Values estimated by a neural network for materials that may not exist (not calculations).

RbH (Fm-3m) | ML-r2SCAN+rVV10 | Debye temperature of the mean phonon frequency 595 K
TeSbO (P213) | ML-r²SCAN | Debye temperature of the mean phonon frequency 347 K
Ni7TiSeO13 (Pnma) | ML-r²SCAN | Debye temperature of the mean phonon frequency 744 K
CuNi2As3 (P63/mcm) | ML-r2SCAN+rVV10 | Debye temperature of the mean phonon frequency 322 K
La2ZnMgO6 (R-3) | ML-r2SCAN+U | Debye temperature of the mean phonon frequency 567 K
cesium beryllium borate fluoride (R32) | ML-r²SCAN | Debye temperature of the mean phonon frequency 1002 K
AgIn4AlMg2S10 (P-1) | ML-r²SCAN | Debye temperature of the mean phonon frequency 398 K
ZnCuY2P2O2 (P-4m2) | ML-r²SCAN | Debye temperature of the mean phonon frequency 475 K
Sc(NH3)Br3 (P-1) | ML-r²SCAN | Debye temperature of the mean phonon frequency 1384 K
PdAlCrO6 (P42nm) | ML-r²SCAN | Debye temperature of the mean phonon frequency 848 K
Sr6BiGaB6O18 (R-3) | ML-r²SCAN | Debye temperature of the mean phonon frequency 886 K
BaSr2As2 (Ibam) | ML-r2SCAN+rVV10 | Debye temperature of the mean phonon frequency 201 K
CrSrF5 (C2/c) | ML-r2SCAN+U | Debye temperature of the mean phonon frequency 525 K
Ga2MgSiAs4 (I212121) | ML-r2SCAN+rVV10 | Debye temperature of the mean phonon frequency 395 K
IrCrSrO6 (P42nm) | ML-r²SCAN | Debye temperature of the mean phonon frequency 697 K
Zr3O5 (Pmn21) | ML-r²SCAN | Debye temperature of the mean phonon frequency 670 K
SnGa2MgAs4 (I-42m) | ML-r2SCAN+rVV10 | Debye temperature of the mean phonon frequency 341 K
Cr6Sn3Mo2O28 (P4/mnc) | ML-r2SCAN+U+rVV10 | Debye temperature of the mean phonon frequency 789 K
CaNi2 (P63/mmc) | ML-r²SCAN | Debye temperature of the mean phonon frequency 325 K
Ga2Sr5O4 (Cmce) | ML-r²SCAN | Debye temperature of the mean phonon frequency 378 K
Bi3Hf5 (P63/mcm) | ML-r2SCAN+rVV10 | Debye temperature of the mean phonon frequency 200 K
Ni2IrO8H8 (P21/c) | ML-r²SCAN | Debye temperature of the mean phonon frequency 1768 K
TiTb2S5 (P-3m1) | ML-r²SCAN | Debye temperature of the mean phonon frequency 386 K
Tl2BeF4 (Pnma) | ML-r²SCAN | Debye temperature of the mean phonon frequency 475 K
Dy2CaSe4 (P2/m) | ML-r²SCAN | Debye temperature of the mean phonon frequency 256 K
SnSm2S5 (Pbam) | ML-r²SCAN | Debye temperature of the mean phonon frequency 367 K
Bi2MoO6 (Aea2) | ML-r²SCAN | Debye temperature of the mean phonon frequency 612 K
CuRhNi2 (P4/mmm) | ML-r²SCAN | Debye temperature of the mean phonon frequency 352 K
AuPtMn (P63/mmc) | ML-r²SCAN | Debye temperature of the mean phonon frequency 237 K
Mg4P2Se (Fd-3m) | ML-r2SCAN+rVV10 | Debye temperature of the mean phonon frequency 440 K
FeMoN3 (R3c) | ML-r²SCAN | Debye temperature of the mean phonon frequency 761 K
Bi6Ca2Ra2O13 (Amm2) | ML-r2SCAN+rVV10 | Debye temperature of the mean phonon frequency 483 K